TiV5(ThO4)6 (space group No. 1) by ML-r2SCAN+U => 33 component of the elastic stiffness tensor in Voigt notation 276 GPa
Y11Sb3O24 (space group No. 1) by ML-DFT (r2SCAN) => 33 component of the elastic stiffness tensor in Voigt notation 262 GPa
LaAg2Sn2 (space group I4/mmm) by ML-DFT (r2SCAN) => 33 component of the elastic stiffness tensor in Voigt notation 114 GPa
NaLiO (space group No. 64) by ML-DFT (r2SCAN) => 33 component of the elastic stiffness tensor in Voigt notation 131 GPa
CaLa2CBi (space group P4/mmm) by ML-r2SCAN+rVV10 => 33 component of the elastic stiffness tensor in Voigt notation 130 GPa
Rh3CuGa4 (space group Pmmm) by ML-DFT (r2SCAN) => 33 component of the elastic stiffness tensor in Voigt notation 231 GPa
MnNiAuPt (space group No. 47) by ML-DFT (r2SCAN) => 33 component of the elastic stiffness tensor in Voigt notation 246 GPa
Ba2Pb3S (space group No. 6) by ML-DFT (r2SCAN) => 33 component of the elastic stiffness tensor in Voigt notation 54 GPa
Fe5Co3Ni2As5 (space group No. 189) by ML-DFT (r2SCAN) => 33 component of the elastic stiffness tensor in Voigt notation 226 GPa
Ag2PdF6 (space group P-31m) by ML-DFT (r2SCAN) => 33 component of the elastic stiffness tensor in Voigt notation 76 GPa
Sr2Ir4Al3Sn (space group No. 115) by ML-DFT (r2SCAN) => 33 component of the elastic stiffness tensor in Voigt notation 173 GPa
Lu2Ni2Ir (space group Immm) by ML-DFT (r2SCAN) => 33 component of the elastic stiffness tensor in Voigt notation 186 GPa
VMo3B4 (space group No. 38) by ML-DFT (r2SCAN) => 33 component of the elastic stiffness tensor in Voigt notation 571 GPa
CsLuW2O8 (space group Pmm2) by ML-DFT (r2SCAN) => 33 component of the elastic stiffness tensor in Voigt notation 122 GPa
Ti5Sn3As (space group No. 8) by ML-DFT (r2SCAN) => 33 component of the elastic stiffness tensor in Voigt notation 201 GPa
Zr3V3Cr2NiB14 (space group No. 99) by ML-DFT (r2SCAN) => 33 component of the elastic stiffness tensor in Voigt notation 493 GPa
Ca4Ti4CSi3O20 (space group No. 1) by ML-DFT (r2SCAN) => 33 component of the elastic stiffness tensor in Voigt notation 203 GPa
Ta2NdZn (space group No. 123) by ML-DFT (r2SCAN) => 33 component of the elastic stiffness tensor in Voigt notation 135 GPa
CeZnS2 (space group No. 14) by ML-DFT (r2SCAN) => 33 component of the elastic stiffness tensor in Voigt notation 110 GPa
Y2Pt2Bi (space group P4/mbm) by ML-DFT (r2SCAN) => 33 component of the elastic stiffness tensor in Voigt notation 142 GPa
LaNiCo2 (space group P-1) by ML-DFT (r2SCAN) => 33 component of the elastic stiffness tensor in Voigt notation 148 GPa
SrLa2SnO6 (space group No. 146) by ML-DFT (r2SCAN) => 33 component of the elastic stiffness tensor in Voigt notation 116 GPa
Ba5Sr12Sb6W4O17 (space group No. 107) by ML-r2SCAN+rVV10 => 33 component of the elastic stiffness tensor in Voigt notation 110 GPa
CeIrAlH2 (space group No. 194) by ML-DFT (r2SCAN) => 33 component of the elastic stiffness tensor in Voigt notation 148 GPa